Q: What does ML-r²SCAN with spin–orbit coupling give for cubic Cs₂LiBiI₆ (space group No. 225)?
A: The k-linear conduction-band spin-splitting coefficient is 0.000 eV Å.

Task: estimate the ML-r²SCAN with spin–orbit coupling result for BaSrZnWO6 (space group Cc).
Answer: k-linear conduction-band spin-splitting coefficient 0.142 eV Å

Task: estimate the ML-r²SCAN with spin–orbit coupling result for orthorhombic CdSb (space group No. 61).
Answer: k-linear conduction-band spin-splitting coefficient 0.000 eV Å

Task: estimate the ML-r²SCAN with spin–orbit coupling result for monoclinic FrFe(SO₄)₂ (space group No. 12).
Answer: k-linear conduction-band spin-splitting coefficient 0.000 eV Å

Q: What does ML-r²SCAN with spin–orbit coupling give for Si2HK5N4 (space group P4/ncc)?
A: The k-linear conduction-band spin-splitting coefficient is 0.000 eV Å.

Task: estimate the ML-r²SCAN with spin–orbit coupling result for tetragonal KLaSnO₄ (space group No. 107).
Answer: k-linear conduction-band spin-splitting coefficient 0.084 eV Å

Task: estimate the ML-r²SCAN with spin–orbit coupling result for monoclinic Mn₅Cd₅H₄I₂ (space group No. 5).
Answer: k-linear conduction-band spin-splitting coefficient 0.151 eV Å

Task: estimate the ML-r²SCAN with spin–orbit coupling result for monoclinic Ge₆H₈KClO₄ (space group No. 15).
Answer: k-linear conduction-band spin-splitting coefficient 0.000 eV Å

Q: What does ML-r²SCAN with spin–orbit coupling give for cubic Rb₂NaLuF₆ (space group No. 225)?
A: The k-linear conduction-band spin-splitting coefficient is 0.000 eV Å.

Q: What does ML-r²SCAN with spin–orbit coupling give for monoclinic BaAuAsO₄ (space group No. 13)?
A: The k-linear conduction-band spin-splitting coefficient is 0.000 eV Å.

Task: estimate the ML-r²SCAN with spin–orbit coupling result for monoclinic Tl₂MgPdO₆ (space group No. 14).
Answer: k-linear conduction-band spin-splitting coefficient 0.000 eV Å

Task: estimate the ML-r²SCAN with spin–orbit coupling result for tetragonal Cs₂Ce₂Te₅ (space group No. 121).
Answer: k-linear conduction-band spin-splitting coefficient 0.135 eV Å